Learned estimates of DFT results for materials that may not exist (not simulated directly).

At the ML-r2SCAN+rVV10 level, W2Si3P6Se (space group P3m1) shows an effective mass (holes) of 0.74 m₀.